Properties predicted by machine learning for possibly hypothetical materials

Crystal  Symmetry  Method  Remark  Result
GeSiON2  P2_1, No. 4  ML-r²SCAN  -  effective mass of electrons 0.43 m0
Al-terminated V2AlC(0001)–Au(111) interface  -  ML-r2SCAN+rVV10  this method failed a lab check  work of separation 3.06 J/m²